CsAl7 (space group I-42m) by ML-r2SCAN => estimated band gap 0.00 eV
CaMgSO (space group F-43m) by ML-HSEsol => static k value 14.0
NaPuGeMo3O12 (0 1 0) surface (space group Aea2) by ML-r2SCAN+U => ionization potential 5.18 eV
Mn2Ni9Te (space group P4/mmm) by ML-r2SCAN+rVV10 => E_form -0.11 eV per atom
GeSn (Sn fraction 0.09375)/CdMgS (Cd fraction 0.1875) heterostructure, (110) orientation, at the in-plane lattice constant of Ge by ML-HSE06 + SOC (remark: this method failed a lab check) => conduction band offset ΔE_c (positive if lower in Ge0.90625Sn0.09375) 0.44 eV
amorphous Ga0.78Bi0.12Te0.1 by ML-r2SCAN (remark: a learned potential made the glass) => ε_s 22.9
ordered Ba0.5Ca0.5O (space group R-3m) by ML-r2SCANh => ε_inf 3.64
Pb4Sn2TaSbO13 (space group C2/c) by ML-HSE06 => estimated band gap 2.92 eV